| Formula | Symmetry | System | Functional | Remark | Result |
|---|---|---|---|---|---|
| lithium sulfate (Li2SO4) | P21/c | - | ML-DD-r2SCANH with spin-orbit coupling | - | estimated electronic band gap 11.06 eV |
| Hf2ZnIn3 | Pmm2 | - | ML-r2SCAN | - | Drude plasma frequency 3.72 eV |
| InW on amorphous HfSiO4 | - | - | ML-r2SCAN | a learned potential made the glass; this method failed a lab check | effective work function (EWF) 4.27 eV |
| CaLaGaO4 | Pnma | (301) surface plane | ML-r2SCAN | - | specific surface energy 1.11 J m⁻² |
| Cs9Li3Sn4O14 | P-1 | - | ML-r2SCAN | - | m_e* 0.46 m_0 |
| amorphous Si34Hf35Al31 oxynitride with 21% N | - | - | ML-r2SCAN with HSE06's shift | a learned potential made the glass; this method failed a lab check | estimated Tauc optical gap 4.60 eV |
| Y2Rh2Si | C2/c | - | ML-r2SCAN | - | K_0 116 GPa |
| I4/mmm Ba2HfS4(001) on Fm-3m CaF2(110) | - | - | ML-r2SCAN+rVV10 | this method failed a lab check | W_sep 0.67 J m⁻² |